Estimates for ideal, clean interfaces

{"formula": "CuSbS2(001) [Pnma]/Ba2ZnO3(001) [C2/c] interface", "xc": "ML-estimated r2SCAN+rVV10", "ideal work of separation [J/m²]": 0.83}